Learned estimates of DFT results for known or invented materials (not simulated directly).

Hg0.375Zn0.625S0.625Se0.375/Hg0.3125Zn0.6875Se on GaAs(001); ML-HSE06 with spin–orbit coupling (remark: this method failed a lab check); valence-band edge of the first layer above that of the second layer: -0.3 eV
NbLaO4 (C2/c), interstitial H atom (H_i); ML-DD-RSH-CAM (remark: further charges may be stable); (0/−) acceptor level above the valence band: 5.1 eV
InxGa1−xAs (x = 0.8125)/In0.25Al0.75As0.875P0.125 heterostructure grown on Ge(110); ML-HSE06 with spin–orbit coupling (remark: this method failed a lab check); conduction-band edge of the second layer above that of the first layer: 0.6 eV
a-Sb16As7Al3Se74; ML-r2SCAN+D3 (remark: a learned potential made the glass); estimated band gap (tail states excluded): 1.2 eV